Approximate values from a learned model for known or invented materials (not calculations):

## AlNiF5 (space group Immm)
ML-DFT-r2SCAN results
electron effective mass m*: 15.5 mₑ

## technetium(III) oxide (space group R-3c), (10-14) facet
ML-DFT-r2SCAN results
work function φ: 4.82 eV

## CdSiF6 (space group P-1), 300 K
ML-r²SCAN+U results
kL (no isotope scattering): 2.25 W/(m K)

## tetragonal Pd4Se(110) grown on tetragonal TiAl(101), fit 4
ML-r²SCAN+rVV10 results
remark: this method failed a lab check
work of separation W_sep: 4.61 J m-2

## BaAlSiH (space group P3m1)
ML-DFT-r2SCAN results
bulk modulus B: 52 GPa

## HfAg6F12 (space group R-3)
ML-DFT-r2SCAN results
formation energy per atom: -1.98 eV/atom

## Tl2Cs3I5Cl2 (space group I4/mmm)
ML-DFT-HSE06 results
predicted band gap Eg: 0.00 eV

## In(101)/ML WS2 contact
ML-r²SCAN+rVV10 with HSE06 band edges results
remark: this method failed a lab check
n-type SBH: 0.35 eV

## Al2Cu2Pu2S3Cl8 (space group P63/m)
ML-r²SCAN+rVV10 results
electron effective mass m*: 23.1 mₑ

## sodalite-type C4A3, Cl-for-O substitution
ML-r²SCAN with HSE06 band edges results
remark: further charges may be stable
(+1/0) donor level above the valence band: 5.19 eV

## Mn2ZrSiC (space group Cmcm), (112) facet
ML-DFT-r2SCAN results
work function φ: 4.22 eV

## RhMoTi3 (space group Cmcm)
ML-r²SCAN+rVV10 results
G: 77 GPa